C14H16CuN2O6 (P21/c, No. 14), N_H + H_N antisite pair, charge: 0 by ML-r2SCAN -> energy cost of swapping two nearby atoms 0.60 eV